Calculated results with some random noise added

approximate r2SCAN run on fcc Ag, mobile interstitial He finished: hopping barrier for long-range diffusion (in all three dimensions) = 0.33 eV
approximate r2SCAN run on fluorite-type NiSi2, He on interstitial sites finished: migration barrier (in all three dimensions) = 3.44 eV
approximate r2SCAN run on orthorhombic YF3, Zn(i), q = 0 finished: migration barrier (along [0 1 0]) = 0.18 eV
approximate r2SCAN run on ZrN (Fm-3m), Mo_Zr–V_Zr pair, rock-salt (remark: The lowest form has the vacancy as far from the guest as the definition allows, so they may repel, and be kept together only by the definition) finished: migration energy (in all three dimensions) = 4.14 eV
approximate r2SCAN run on bixbyite Y2O3, -3 state of B(Y) diffusing via V(Y) finished: hopping barrier for long-range diffusion (in all three dimensions) = 2.29 eV
approximate HSE06 run on ZnSe, K on interstitial sites in charge state +1, zinc-blende finished: migration barrier (in all three dimensions) = 1.18 eV
approximate r2SCAN run on InGaZnO4 (P2/m), Sn on interstitial sites in the +2 charge state, ordered crystalline (remark: r2SCAN's barrier changed by -0.48 eV from the smaller supercell to the larger, so it may not be converged in the cell's size; In r2SCAN a form with the displaced host atom further from the guest, or the host further rearranged, lies up to 0.3 eV below the lowest compact form) finished: energy barrier for diffusion (excluding formation) (along [0 1 0]) = 1.82 eV
approximate HSE06 run on 4H-SiC, mobile interstitial Na, q = +1 finished: long-range migration barrier (within the (0 0 1) plane) = 2.73 eV
approximate HSE06 run on C (Fd-3m), Sb_int in the 0 charge state, diamond-cubic, unpaired electrons: 1 finished: energy barrier for diffusion (excluding formation) (in all three dimensions) = 5.45 eV
approximate HSE06 run on MgO (Fm-3m), Li_int^+1, rock-salt finished: migration enthalpy (in all three dimensions) = 1.71 eV
approximate r2SCAN run on θ-Al2O3, Ta atom at an interstitial site in charge state +5 (remark: r2SCAN's barrier changed by +0.77 eV from the smaller supercell to the larger, so it may not be converged in the cell's size; In r2SCAN a form with the displaced host atom further from the guest, or the host further rearranged, lies up to 0.3 eV below the lowest compact form; The r2SCAN search in 240 sites also met a path whose top is at only about 2.1 eV) finished: migration barrier (along [0 1 0]) = 2.4 eV
approximate r2SCAN run on Sc2O3, Cu in interstitial configuration with charge +1, bixbyite finished: hopping barrier for long-range diffusion (in all three dimensions) = 0.13 eV
approximate r2SCAN run on zinc-blende GaSb, vacancy-assisted In on Ga sites (with V_Ga) with charge -3 finished: rate-limiting migration barrier (in all three dimensions) = 2.22 eV
approximate HSE06 run on zinc-blende ZnTe, vacancy-assisted Se on Te sites (with V_Te) in charge state +2 finished: migration barrier (in all three dimensions) = 1.99 eV
approximate r2SCAN run on Y3Al5O12 (Ia-3d), interstitial Zn atoms in the +2 charge state, garnet finished: migration barrier (in all three dimensions) = 1.01 eV
approximate r2SCAN run on TaC, interstitial F, rock-salt finished: diffusion barrier (in all three dimensions) = 1.14 eV
approximate HSE06 run on ZnS, Si_Zn–V_Zn complex [0], zinc-blende finished: migration barrier (in all three dimensions) = 1.95 eV
approximate HSE06 run on AlN (P63mc), interstitial Ni atoms in the +2 charge state, wurtzite, unpaired electrons: 2 finished: activation energy for migration (within the (0 0 1) plane) = 1.75 eV
approximate r2SCAN run on GeO2, interstitial F, q = +1, rutile finished: energy barrier for diffusion (excluding formation) (along [1 -1 0]) = 1.74 eV
approximate r2SCAN run on SrTiO3 (I4/mcm), interstitial As atom [+3], tetragonal (remark: At the highest saddle the closed shell isn't the lowest electronic state) finished: long-range migration barrier (in all three dimensions) = 1.66 eV
approximate r2SCAN run on Ga2O3 (C2/m), vacancy-mediated zirconium diffusion, β-phase, on Ga's site, paired with a vacancy of Ga, charge -2 (remark: r2SCAN's barrier changed by -0.36 eV from the smaller supercell to the larger, so it may not be converged in the cell's size) finished: rate-limiting migration barrier (along [0 1 0]) = 2.1 eV
approximate HSE06 run on BN (F-43m), -3 state of vacancy-mediated In_B (V_B partner), zinc-blende finished: migration barrier (in all three dimensions) = 3.12 eV
approximate r2SCAN run on GaP, Mg interstitial [+2], zinc-blende finished: migration enthalpy (in all three dimensions) = 0.91 eV
approximate r2SCAN run on SiO2 (P3221), interstitial Cu [+1], α-quartz finished: energy barrier for diffusion (excluding formation) (along [0 0 1]) = 0.02 eV